Estimated by a model fitted to DFT

Compound & Symmetry & System & Theory & Remark & Result \\
\hline
Cu2O & Pn-3m & S on the O sublattice as a nearest neighbour of Be occupying one Cu site & ML-predicted HSE06 & shallow levels aren't counted & transition level below conduction band (+1/0) 0.54 eV \\
wurtzite aluminum nitride & - & defect pair of vanadium at an interstitial site and O on the N site & ML-predicted HSE06 & shallow levels aren't counted & transition level below conduction band (+3/+2) 3.65 eV \\
HfO2 & Pca21 & nearest-neighbor pair of a Li interstitial and K on the Hf site & ML-predicted HSE06 & shallow levels aren't counted & +1/0 transition level relative to the CBM (downward) 5.2 eV \\
monoclinic ZrO2 & - & substitutional molybdenum on the zirconium sublattice paired with an oxygen atom at an interstitial site & estimated HSE06 & shallow levels aren't counted & charge transition level (-2/-3) below the conduction band minimum 0.46 eV \\
cubic GaSb & - & vacant Ga site paired with Mg on the Ga sublattice at nearest-neighbour distance & ML-HSE06 & shallow levels aren't counted & -1/-2 transition level relative to the CBM (downward) 0.54 eV \\
Hf0.5Zr0.5O2 in hafnia's polar orthorhombic form, with Hf and Zr in alternate (001) planes & - & C on Hf's site next to Na on Zr's site & ML-estimated HSE06 & shallow levels aren't counted & transition level below conduction band (-1/-3) 3.71 eV \\
rutile GeO2 & - & Hf-on-Ge substitution next to the Cu-on-Ge substitution & estimated HSE06 & shallow levels aren't counted & distance of the 0/-1 level below the conduction band 2.94 eV \\
SiGe, ordered as zinc blende (the real alloy is random) & - & Se at a site normally held by Si as a nearest neighbour of one F atom in an interstitial position & ML-estimated HSE06 & shallow levels aren't counted & CBM-referenced depth of ε(+1/0) 0.26 eV \\
theta-Al2O3 & - & Ga_Al-I_O pair & surrogate HSE06 & shallow levels aren't counted & ε(+1/-1) measured down from the conduction band edge 0.59 eV \\
low quartz (SiO2) & - & Sc replacing a Si atom beside Ba at a Si site & ML-estimated HSE06 & shallow levels aren't counted & depth of the -1/-2 level below the CBM 4.11 eV \\
4H-SiC & P63mc & vacancy on the silicon site beside nickel at a silicon site & ML-predicted HSE06 & shallow levels aren't counted & transition level below conduction band (-3/-4) 0.07 eV \\
bixbyite In2O3 & - & Y on In's site next to interstitial Cu & surrogate HSE06 & shallow levels aren't counted & E_C − ε(+2/+1) 1.14 eV \\